ML estimates for materials that may not exist (not calculations).

Compound & Symmetry & Method & Lowest plasma frequency [eV] \\
\hline
Ni4VZr2As4 & No. 6 & ML-r2SCAN meta-GGA & 1.00 \\
Ga2MoZr6 & No. 189 & ML-r2SCAN meta-GGA & 2.14 \\
Ru5Pd4Co15Ga8 & No. 6 & ML-r2SCAN meta-GGA & 2.48 \\
CdNb4MnTa4S16 & No. 160 & ML-r2SCAN meta-GGA & 0.37 \\
Zn6RuSr2 & No. 164 & ML-r2SCAN meta-GGA & 3.27 \\
Zn6Cu5Ni & No. 65 & ML-r2SCAN meta-GGA & 7.65 \\
AuZnSr & No. 44 & ML-r2SCAN meta-GGA & 3.71 \\
Mn2Pd4ZrLa & No. 187 & ML-r2SCAN meta-GGA & 2.29 \\
PbPtGa2Ba2 & No. 38 & ML-r²SCAN+rVV10 & 1.92 \\
BPd2PtZn & No. 107 & ML-r2SCAN meta-GGA & 4.33 \\
Zr9V3Si3Pt12C & R3m & ML-r2SCAN meta-GGA & 1.22 \\
Sc10Zr3Y5N15 & No. 12 & ML-r2SCAN meta-GGA & 2.78 \\
Al2Ca4S3 & No. 12 & ML-r2SCAN meta-GGA & 0.80 \\
In3Pt2Mg3 & No. 189 & ML-r2SCAN meta-GGA & 5.73 \\
Cr8CoCu3Se16 & No. 115 & ML-r2SCAN meta-GGA & 1.61 \\
Sb8Ge & No. 69 & ML-r2SCAN meta-GGA & 6.64 \\